Estimates, from a fitted model

Rh5Ge2Si is associated with an ML-estimated rigidity modulus of 72 gigapascals.
The ML-estimated shear modulus μ exhibited by ZrBe2 is 86 GPa.